Neural-network predictions (not simulated directly):

KNi$_{2}$CoO$_{6}$ (space group No. 12) by ML-r²SCAN+U and HSE06 → static dielectric constant ε$_{0}$ 8.7
Al$_{24}$Ga$_{7}$CoSe$_{36}$S$_{12}$ (space group No. 1) by ML-r²SCAN+rVV10 → compression modulus 35.3 GPa
amorphous B57P43 at 2.188 g/cm³ by ML-r²SCAN+rVV10 (remark: a learned potential made the glass) → Young's modulus (Y) 150 GPa
Ba3Al12Se20 (space group Pmn21) by ML-r²SCAN+rVV10 → CBM effective mass 0.85 m_e
CaCu5-type ThCo$_{5}$ (0001) surface by ML-BEEF-vdW, on RPBE's structures → adsorption energy ΔE$_{ads}$ of OH calculated with the BEEF-vdW functional -1.21 eV
Ca$_{2}$AgSbS$_{4}$ (space group No. 42) by ML-HSE06 hybrid DFT → estimated E$_{gap}$ 1.40 eV
A15 Mo, dilute Co dopant by ML-r2SCAN meta-GGA → heat of solution ΔH$_{sol}$ from the pure element 0.56 eV
Ca$_{3}$SnTeS$_{3}$ (space group No. 12) by ML-r2SCAN meta-GGA → modulus of rigidity (G) 32.9 GPa
Li$_{4}$TiMnBe$_{2}$Te$_{8}$ (space group No. 127) by ML-r²SCAN+rVV10 → compression modulus 31.8 GPa
TiTa$_{2}$Nb$_{5}$ (space group No. 139) by ML-DFT (PBEsol) → modulus of rigidity (G) 32.0 GPa
ZrH$_{2}$(101)/Nb$_{2}$S$_{5}$(001) (C2/c) by ML-r²SCAN+rVV10 (remark: this method failed a lab check) → interfacial work of separation 1.51 J m-2
Mo$_{3}$Ir$_{3}$Pd (10$\bar{1}$0) surface (space group No. 176) by ML-RPBE → adsorption energy of CO calculated with the RPBE functional -1.76 eV
Al$_{0.91}$Ti$_{0.09}$O$_{1.545}$ glass by ML-r2SCAN meta-GGA (remark: a learned potential made the glass) → formation energy E$_{f}$ -3.11 eV atom⁻¹
CaAg$_{2}$Ga$_{3}$ (space group No. 191) by ML-r²SCAN+rVV10 → estimated E$_{gap}$ 0.00 eV
SrGeO3/PbSnO3 on BaTiO3(001) by an ML model of a dielectric-dependent hybrid + SOC (remark: this method failed a lab check) → conduction-band edge of PbSnO$_{3}$ above that of SrGeO$_{3}$ 1.47 eV
BaY$_{4}$Zn$_{3}$Ga$_{6}$ (space group No. 156) by ML-r2SCAN meta-GGA → estimated E$_{gap}$ 0.00 eV
crystalline TiMn on amorphous HfO2 with 7 O/nm² between them by ML-r2SCAN meta-GGA (remark: a learned potential made the glass; this method failed a lab check) → effective gate work function φ$_{m}$,eff 3.92 eV
Ca0.5Pb0.5ZrO3/BaZr0.5Sn0.5O3 on LaAl0.5Ga0.5O3(001) by an ML model of a dielectric-dependent hybrid + SOC (remark: this method failed a lab check) → valence-band edge of Ca$_{0.5}$Pb$_{0.5}$ZrO$_{3}$ above that of BaZr$_{0.5}$Sn$_{0.5}$O$_{3}$ 1.70 eV
K$_{2}$Np$_{3}$(HGeO$_{3}$)$_{4}$(GeO$_{4}$)$_{2}$ (space group No. 12) by ML-HSE06 hybrid DFT → high-frequency dielectric constant 3.19
Ba$_{2}$TlGaS$_{5}$ (100) surface (space group No. 14) by ML-r2SCAN meta-GGA → ionization potential 5.51 eV
Y3Pd2CoNi6 (space group I4/m) by ML-r2SCAN meta-GGA → plasma energy 2.52 eV
InAsSb (12.5% Sb)/In$_{0.9375}$Ga$_{0.0625}$As$_{0.5}$P$_{0.5}$ heterostructure, (110) orientation, at the in-plane lattice constant of InP by ML-HSE06 + SOC (remark: this method failed a lab check) → conduction-band edge of In$_{0.9375}$Ga$_{0.0625}$As$_{0.5}$P$_{0.5}$ above that of InAs$_{0.875}$Sb$_{0.125}$ 0.18 eV
AlAs/In0.625Al0.375As0.8125P0.1875 on InP(001) by ML-HSE06 + SOC (remark: this method failed a lab check) → valence-band edge of AlAs above that of In$_{0.625}$Al$_{0.375}$As$_{0.8125}$P$_{0.1875}$ -0.13 eV
Lu2WO6 (space group P321), (0001) surface, from the bulk band edges by ML-HSE06 hybrid DFT → ionization potential 8.43 eV